Source of all values: a machine-learned model estimating the named method's output, not calculations or measurements. Some random noise has been added.

Applied to a single Cu interstitial at the MgGa$_2$/Si(111) interface (remark: an idealized interface), surrogate DFT (r2SCAN) gives the dopant segregation energy as -2.0 eV.
The entry for a single Se atom replacing Si at the buried interface of Al-covered Si(110) (remark: an idealized interface) records the surrogate DFT (r2SCAN) segregation energy per dopant atom as -2.6 eV.
If surrogate DFT (r2SCAN) is used for the O interstitial in the interfacial region of YGe (CrB type)/Si(001) (remark: an idealized interface), the resulting energy of segregation (dopant at the optimal interface site minus dopant in the semiconductor) is -2.2 eV.
This section concerns P on the Ge sublattice at the plane of contact between Sr$_5$Ge$_3$ and Ge(110) (remark: an idealized interface), whose segregation energy (best interface site versus semiconductor bulk, negative values favour pile-up) in surrogate DFT (r2SCAN) is about -1.92 eV.
Next is Sb on the Si sublattice where Pt (fcc) meets SiGe(110) (remark: an idealized interface), where surrogate DFT (r2SCAN) puts the best-site segregation energy (interface minus semiconductor interior) at -1.3 eV.
Going by surrogate DFT (r2SCAN), the bulk-to-interface segregation energy for one O atom in an interstitial position at the interface of SiGe(110) with an overlayer of V$_3$Ge (remark: an idealized interface) should be -1.22 eV.
Our surrogate DFT (r2SCAN) estimate of the interfacial dopant segregation energy for an extra Fe atom between lattice sites in the interfacial region of Cr$_3$Si/SiGe(110) (remark: an idealized interface) is -2.9 eV.
Evaluating the segregation energy per atom (most stable interface position minus a position inside the semiconductor) for the Zr interstitial placed at the VNi$_2$-on-Ge(001) interface (remark: an idealized interface) with surrogate DFT (r2SCAN) gives about -2.4 eV.
With surrogate DFT (r2SCAN), the interface segregation energy (lowest-energy interface site minus semiconductor bulk site) for one Mn atom in an interstitial position at the WNi$_4$/Si(110) interface (remark: an idealized interface) is -1.85 eV.
For reference, the surrogate DFT (r2SCAN) segregation energy (negative when the best interface site is more stable than a site inside the semiconductor) for the Mn_i defect in the interfacial region of V$_3$Pt/Ge(110) (remark: an idealized interface) is -2.81 eV.
Surrogate DFT (r2SCAN) puts the energy of segregation (dopant at the optimal interface site minus dopant in the semiconductor) for substitutional Bi on the Si site at the boundary between Si(001) and a film of TiIr$_3$ (relaxed from COD 1523588) (remark: an idealized interface) at -0.99 eV.
